# ML estimates (not simulated directly)

With ML-r2SCAN meta-GGA, we obtain for Sr2AuZn3 in Fmmm a shear modulus of 16.6 GPa.

Calculations on SrAs2N4 in No. 97 with ML-HSE06 hybrid DFT yield a predicted band gap of 3.67 eV.